Machine-learning estimates (not simulated directly).

ML-r2SCAN predicts that tetragonal La8Y3Zr4 [P4/nmm] has an imaginary part of the interband dielectric function at 0.75 eV of 64.